Rough figures, taken from calculations and perturbed at random

Task: estimate the approximate HSE06 result for a tantalum-for-hafnium substitution paired with interstitial hydrogen in monoclinic HfO₂ (space group P2₁/c).
Answer: binding energy (positive if they attract) (Ta_Hf(+1) + H_i(-1) → Ta_Hf–H_i(0)) 0.84 eV

Q: What does approximate HSE06 give for a boron-for-aluminum substitution paired with a sulfur-for-nitrogen substitution in AlN?
A: The binding energy (positive if they attract) (Fermi level at the conduction band's bottom) is 1.63 eV.

Q: What does approximate HSE06 give for a chlorine-for-carbon substitution paired with a silicon monovacancy in 4H-SiC?
A: The transition level above valence band (+2/+1) is 0.71 eV.